Approximate values: calculated results with some random noise added.

Checked the approximate r²SCAN+rVV10 with HSE06 band edges CBO (MoSe<sub>2</sub> − P) for P63/mmc MoSe2(0001) on Cmce P(010) and got -0.01 eV.
We report the approximate HSE06 + SOC VBO (ZnS<sub>0.3125</sub>Se<sub>0.6875</sub> − Cd<sub>0.125</sub>Mg<sub>0.875</sub>S) for the ZnS<sub>1−x</sub>Se<sub>x</sub> (x = 0.6875)/Cd<sub>x</sub>Mg<sub>1−x</sub>S (x = 0.125) heterojunction (substrate: Zn<sub>0.625</sub>Cd<sub>0.375</sub>S(001)) as about 1.21 eV.
Approximate hybrid DFT (HSE06) | Cd incorporated on Ga or In sites at the In<sub>0.25</sub>Ga<sub>0.75</sub>As/GaAs(001) heterojunction interface (1.56·10¹⁴ at./cm²) | E(solute at interface) − E(solute in bulk In<sub>0.25</sub>Ga<sub>0.75</sub>As) | about 0.11 eV
Based on approximate HSE06 + SOC, the CBO (In<sub>0.375</sub>Ga<sub>0.625</sub>As − AlAs<sub>0.5</sub>Sb<sub>0.5</sub>) for the AlAs<sub>1−x</sub>Sb<sub>x</sub> (x = 0.5)/In<sub>x</sub>Ga<sub>1−x</sub>As (x = 0.375) heterojunction (substrate: InP(001)) is estimated at -0.7 eV.
As for a Lu<sub>Hf</sub> center in monoclinic HfO<sub>2</sub>, the ε(+/0) − E<sub>v</sub> with approximate PBE0 comes out at 1.10 eV.
In the case of Te replacing P at the interface between In<sub>0.5</sub>Al<sub>0.5</sub>P and the In<sub>0.5</sub>Ga<sub>0.5</sub>P(001) substrate (1.55·10¹⁴ at./cm²), the E(solute at interface) − E(solute in bulk In<sub>0.5</sub>Ga<sub>0.5</sub>P) from approximate DFT (r2SCAN) is 0.02 eV.
We consider Vac<sub>C</sub>-B<sub>C</sub> in 3C-SiC (F-43m, No. 216), for which the approximate hybrid DFT (HSE06) binding energy of the complex (neutral pair from neutral constituents, positive = bound) is 2.08 eV.
Approximate DFT (r2SCAN) puts the solute-vacancy binding energy (positive = attractive) for diffusion of the Au<sub>Mo</sub>-Vac<sub>Mo</sub> complex in bcc Mo at about 0.7 eV.
Estimated binding energy of the complex (neutral pair from neutral constituents, positive = bound) for Te<sub>Si</sub>-Au<sub>Si</sub> in diamond cubic Si (Fd-3m, No. 227) (approximate hybrid DFT (HSE06)): 2.50 eV.
What does approximate DFT (r2SCAN) give for the energy for P-site substitution in the InP interior with respect to the main interfacial site of Sb incorporated on As or P sites at the In<sub>0.5</sub>Ga<sub>0.5</sub>As/InP(001) heterojunction interface (1.43·10¹⁴ at./cm²)? 0.0 eV.
For S<sub>O</sub>-Ga<sub>Zn</sub> in wurtzite ZnO (P6<sub>3</sub>mc, No. 186), we find the approximate hybrid DFT (HSE06) binding energy of the complex (neutral pair from neutral constituents, positive = bound) to be 0.34 eV.
For a system consisting of single-layer PbI<sub>2</sub> contacted by Sn(101), the approximate r²SCAN+rVV10 unrelaxed W<sub>sep</sub> is about 0.5 J/m^2.
[approximate DFT (r2SCAN)] The ε(3-/4-) − E<sub>v</sub> for Ti<sub>Al</sub>-Si<sub>Al</sub> in sapphire (Al<sub>2</sub>O<sub>3</sub>) is about 6.9 eV.
With exchange and correlation described by approximate hybrid DFT (HSE06), the binding energy of the complex (E<sub>F</sub> at the VBM, positive = bound) for H<sub>i</sub>-Cl<sub>Se</sub> in zinc-blende ZnSe (remark: Cl_Se–H_i(+2) is lower with its parts further apart) is -0.59 eV.
Approximate DFT (r2SCAN) | Hf in Cu at 600 K | Gibbs free energy of grain boundary segregation | about -1.0 eV
